A fitted model's guesses for possibly hypothetical materials.

amorphous Ge37As20Sb13Se30 by ML-r2SCAN with HSE06's shift (remark: a learned potential made the glass; this method failed a lab check) → estimated Tauc gap 0.57 eV
Cd–GaAs(100) interface by ML-DFT (r2SCAN) → interface energy 0.58 J/m²